A fitted model's guesses (not simulated directly)

In0.4375Al0.5625As0.875Sb0.125/Hg0.625Mg0.375S0.75Te0.25 on ZnSe(001) by ML-HSE06 + SOC (remark: this method failed a lab check) -> electron barrier from the first layer into the second -0.93 eV
VCuTl2S4 [Fddd, #70] by ML-r2SCAN+rVV10 -> hole mass 1.21 m_e
rhodium monoarsenide deposited on silicon(111), with In segregation by ML-r2SCAN with HSE06 band edges (remark: this method failed a lab check) -> electron barrier 0.62 eV
SnNi2Mg2 [Immm, #71] by ML-r²SCAN -> estimated band gap 0.00 eV
AsO [I4/mmm, #139] by ML-r²SCAN -> static dielectric constant 9.8
PbTlTi12C6Te4 [P-6, #174] by ML-r²SCAN -> formation energy -0.78 eV per atom
Sn2TiY8Ge2N7 [P1, #1] by ML-HSE -> estimated band gap 0.00 eV
C12H12SrCl2N2O2 [P-1, #2], V_{H} center by ML-HSE (remark: further charges may be stable) -> transition level above valence band (+1/0) 1.94 eV
cobalt deposited on H-terminated diamond(111) by ML-r2SCAN with HSE06 band edges (remark: this method failed a lab check) -> electron barrier 4.74 eV
amorphous Al0.44Nb0.28Hf0.28OxNy (N/(N+O) = 0.4) by ML-r2SCAN+rVV10 (remark: a learned potential made the glass) -> formation energy -2.48 eV/atom
PtS [P42/m], temperature: 300 by ML-r²SCAN -> mean lattice thermal conductivity with one isotope of each element at 300 K by the Boltzmann equation in r2SCAN 37 W/(m K)
calcium sulfate (100) with a zirconium germanate (112) overlayer by ML-r2SCAN+rVV10 with HSE06 band edges -> valence offset (film less substrate) 0.37 eV